Surrogate-model predictions

Compound & Functional & Work of separation [J/m²] \\
\hline
tetragonal NbPd$_{3}$(001) on top of cubic VN(100) & ML-predicted r2SCAN+rVV10 & 2.84 \\
I4/mmm TiH2(101) on I4/mcm Pt3Ge(101) & ML-predicted r2SCAN+rVV10 & 2.64 \\